Estimates for ideal, clean interfaces

Compound	Functional	Remark	Result
rock-salt niobium nitride (100)/cubic TiW(110) [bcc (110)] stack	estimated r2SCAN+rVV10	-	interface separation energy 3.3 J m-2
Im-3m V(111) on Cmc21 Zn2PN3(100)	estimated r2SCAN+rVV10	this method failed a lab check: work of separation	interface separation energy 3.4 J m-2
trigonal nickel ditelluride (0001)/monoclinic PbTi$_3$O$_7$(001) stack	estimated r2SCAN+rVV10	this method failed a lab check: work of separation	interface separation energy 0.5 J m-2
hexagonal magnesium(10$\bar{1}$0)/hexagonal potassium antimonide (0001) stack	estimated r2SCAN+rVV10	this method failed a lab check: work of separation	interface separation energy 0.6 J m-2
4H-CdBr$_2$(0001)/cubic gallium arsenide (111)B stack	estimated r2SCAN+rVV10	-	interface separation energy 0.2 J m-2
stannite-type Cu$_2$CdSnTe$_4$(101)/orthorhombic iron diphosphide (001) stack	estimated r2SCAN+rVV10	-	interface separation energy 1.4 J m-2
trigonal titanium diselenide (0001)/hexagonal molybdenum ditelluride (0001) stack	estimated r2SCAN+rVV10	this method failed a lab check: work of separation	interface separation energy 0.4 J m-2
Fe2P-type palladium silicide (10$\bar{1}$0)/bct indium(101) stack	estimated r2SCAN+rVV10	-	interface separation energy 2 J m-2
interface between iridium(111) and rock salt-type calcium oxide (110)	estimated r2SCAN+rVV10	this method failed a lab check: a work of adhesion's change between two substrates	work of interfacial separation per unit area 1.7 J m-2
Im-3m W(100) on Im-3m Nb(110)	estimated r2SCAN+rVV10	-	interface separation energy 5.3 J m-2
orthorhombic Pd$_3$Te$_2$(021)/orthorhombic Ru$_5$Si$_3$(010) stack	estimated r2SCAN+rVV10	-	interface separation energy 2.8 J m-2
P-6m2 NbN(10-12) on P63/mmc Ti(10-10)	estimated r2SCAN+rVV10	-	interface separation energy 5.1 J m-2
tetragonal CoPt(100)/rhombohedral potassium lutetium sulfide (10$\bar{1}$4) stack	estimated r2SCAN+rVV10	this method failed a lab check: work of separation	interface separation energy 1.3 J m-2
interface between zinc(0001) and aluminium diboride-type magnesium diboride (10$\bar{1}$1)	estimated r2SCAN+rVV10	this method has passed no lab check, and failed one on pairs that react	work of interfacial separation per unit area 1.7 J m-2
Immm V3B4(001) on Im-3m V(110)	estimated r2SCAN+rVV10	-	interface separation energy 5.6 J m-2
cubic Mo$_3$Ge(100)/monoclinic bismuth vanadate (11$\bar{1}$) stack	estimated r2SCAN+rVV10	this method failed a lab check: work of separation	interface separation energy 2.1 J m-2
hexagonal manganese arsenide (10$\bar{1}$0)/orthorhombic perovskite potassium niobate (100) stack	estimated r2SCAN+rVV10	this method failed a lab check: work of separation	interface separation energy 0.4 J m-2
monoclinic zirconium tritelluride (001)/hexagonal lanthanum fluoride selenide (10$\bar{1}$0) stack	estimated r2SCAN+rVV10	this method failed a lab check: work of separation	interface separation energy 0.2 J m-2
cubic SrMg(110)/cubic actinium dihydride (110) stack	estimated r2SCAN+rVV10	-	interface separation energy 1.2 J m-2
cubic Nb$_3$Al$_2$C(100)/tetragonal AgYTe$_2$(001) stack	estimated r2SCAN+rVV10	this method failed a lab check: work of separation	interface separation energy 1.7 J m-2
ζ-Fe2N-type divanadium carbide (010)/orthorhombic ScAlN$_2$(110) [wurtzite (10-10)] stack	estimated r2SCAN+rVV10	this method failed a lab check: work of separation	interface separation energy 3.6 J m-2
body-centered cubic lithium(100)/titanium disilicide (010) [Fddd] stack	estimated r2SCAN+rVV10	-	interface separation energy 1.9 J m-2
I41/amd Sn(110) on Immm K2PtS2(001)	estimated r2SCAN+rVV10	this method failed a lab check: work of separation	interface separation energy 0.4 J m-2
cubic Laves phase MgCu$_2$(110)/orthorhombic red lead (100) stack	estimated r2SCAN+rVV10	this method failed a lab check: work of separation	interface separation energy 2.4 J m-2